An Al atom occupying a Sc lattice site in orthorhombic BaCuScTe2Se in Cmcm was studied in ML-r2SCAN+rVV10 with HSE06 band edges (remark: further charges may be stable), where its donor level (1+/0) above Ev equals 0.01 eV.
GaP(110) with a TiRu overlayer was studied in ML-r2SCAN with HSE06 band edges (remark: this method failed a lab check), where its n-type Schottky barrier height equals 1.08 eV.